Surrogate-model predictions

{"compound": "anatase (titania)", "system": "nearest-neighbor P_Ti–I_O pair", "method": "estimated hybrid DFT (HSE06)", "Eb (energy released on pairing) for neutral pair from neutral constituents [eV]": 0.75}
{"compound": "β-gallium(III) oxide", "space_group": "C2/m, no. 12", "system": "Ga-vacancy-assisted migration of Ga-site La, -3 charge state", "method": "ML-DFT (r2SCAN)", "migration barrier [eV]": 2.34}
{"compound": "BN", "space_group": "F-43m", "system": "K migration by the interstitial mechanism, zinc-blende, charge +1", "method": "surrogate DFT (r2SCAN)", "migration barrier [eV]": 1.81}
{"compound": "cubic diamond (carbon)", "system": "nearest-neighbor Ni_i–P_C pair", "method": "ML-predicted hybrid DFT (HSE06)", "Eb (energy released on pairing) for (P_C–Ni_i)^{-1} formed from P_C^{0} + Ni_i^{-1} [eV]": 2.24}
{"compound": "alpha-aluminum oxide", "system": "nearest-neighbor F_i–C_i pair", "method": "ML-hybrid DFT (HSE06)", "remark": "shallow levels aren't counted", "transition level ε(+3/+1) measured from the VBM [eV]": 2.52}
{"compound": "tetragonal zirconium dioxide", "space_group": "P4_2/nmc, no. 137", "system": "K_i migration, +1 charge state", "method": "ML-DFT (r2SCAN)", "migration barrier [eV]": 1.62}
{"compound": "α-quartz germania", "system": "nearest-neighbor P_Ge–C_Ge pair", "method": "surrogate hybrid DFT (HSE06)", "Eb (energy released on pairing) for (C_Ge–P_Ge)^{+2} formed from C_Ge^{+1} + P_Ge^{+1} [eV]": -0.18}
{"compound": "GaAs (gallium(III) arsenide)", "system": "nearest-neighbor Na_Ga–Lu_Ga pair", "method": "ML-hybrid DFT (HSE06)", "Eb (energy released on pairing) for (Lu_Ga–Na_Ga)^{-1} formed from Lu_Ga^{0} + Na_Ga^{-1} [eV]": 0.08}
{"compound": "AlN (aluminum nitride)", "system": "nearest-neighbor Mn_Al–Mg_Al pair", "method": "surrogate hybrid DFT (HSE06)", "remark": "shallow levels aren't counted", "transition level ε(+1/0) measured from the VBM [eV]": 1.14}
{"compound": "rutile stannic oxide", "space_group": "P4_2/mnm, no. 136", "system": "nearest-neighbor Br_O–As_O pair", "method": "ML-predicted hybrid DFT (HSE06)", "Eb (energy released on pairing) for Fermi energy at the conduction band edge [eV]": 0.79}
{"compound": "3C-silicon carbide", "space_group": "F-43m, no. 216", "system": "nearest-neighbor Cl_C–As_C pair", "method": "ML-predicted hybrid DFT (HSE06)", "remark": "shallow levels aren't counted", "transition level ε(+2/+1) measured from the VBM [eV]": 2.06}
{"compound": "bixbyite indium(III) oxide", "system": "nearest-neighbor W_In–Mo_In pair", "method": "ML-predicted hybrid DFT (HSE06)", "Eb (energy released on pairing) for Fermi level at the host's own trapped hole's level [eV]": -2.61}
{"compound": "zircon-type hafnium orthosilicate", "space_group": "I4_1/amd, no. 141", "system": "Au_i migration, +3 charge state", "method": "ML-estimated hybrid DFT (HSE06)", "migration barrier [eV]": 0.98}
{"compound": "GaP (gallium(III) phosphide)", "system": "nearest-neighbor Ga_i–Ti_Ga pair", "method": "ML-hybrid DFT (HSE06)", "Eb (energy released on pairing) for neutral pair from neutral constituents [eV]": 1.64}
{"compound": "HfZrO4", "space_group": "Pc", "system": "P on Hf's site next to Ta on Zr's site, an ordered alloy", "method": "ML-estimated hybrid DFT (HSE06)", "remark": "shallow levels aren't counted", "transition level ε(-2/-3) measured from the VBM [eV]": 4.99}
{"compound": "GaSb (gallium antimonide)", "system": "nearest-neighbor v_Ga–Y_Ga pair", "method": "ML-hybrid DFT (HSE06)", "remark": "shallow levels aren't counted", "transition level ε(-2/-3) measured from the VBM [eV]": 0.44}
{"compound": "2H-tungsten disulphide", "space_group": "P6_3/mmc, no. 194", "system": "nearest-neighbor N_S–Fe_W pair", "method": "ML-hybrid DFT (HSE06)", "Eb (energy released on pairing) for neutral pair from neutral constituents [eV]": 0.1}
{"compound": "monoclinic hafnia", "system": "nearest-neighbor N_O–B_Hf pair", "method": "surrogate hybrid DFT (HSE06)", "Eb (energy released on pairing) for (B_Hf–N_O)^{-3} formed from B_Hf^{-2} + N_O^{-1} [eV]": -0.26}
{"compound": "cubic scandia", "space_group": "Ia-3, no. 206", "system": "nearest-neighbor N_i–Be_i pair", "method": "ML-estimated hybrid DFT (HSE06)", "remark": "shallow levels aren't counted", "transition level ε(+5/+4) measured from the VBM [eV]": 0.26}
{"compound": "α-quartz SiO2", "space_group": "P3221", "system": "C on O's site next to interstitial Cr", "method": "surrogate hybrid DFT (HSE06)", "Eb (energy released on pairing) for (C_O–Cr_i)^{+2} formed from C_O^{0} + Cr_i^{+2} [eV]": 2.04}
{"compound": "hexagonal lanthana", "space_group": "P-3m1, no. 164", "system": "nearest-neighbor I_O–B_La pair", "method": "ML-predicted hybrid DFT (HSE06)", "Eb (energy released on pairing) for Fermi energy at mid-gap [eV]": 1.8}
{"compound": "tetragonal STO", "space_group": "I4/mcm, no. 140", "system": "nearest-neighbor v_Ti–B_Ti pair", "method": "ML-estimated hybrid DFT (HSE06)", "remark": "shallow levels aren't counted", "transition level ε(-1/-5) measured from the VBM [eV]": 1.31}
{"compound": "C-type yttria", "system": "nearest-neighbor Nb_Y–Al_Y pair", "method": "surrogate hybrid DFT (HSE06)", "Eb (energy released on pairing) for Fermi energy at mid-gap [eV]": 0.5}
{"compound": "β-silicon nitride", "space_group": "P6_3/m, no. 176", "system": "nearest-neighbor C_i–Hf_Si pair", "method": "estimated hybrid DFT (HSE06)", "Eb (energy released on pairing) for (Hf_Si–C_i)^{0} formed from Hf_Si^{0} + C_i^{0} [eV]": 0.77}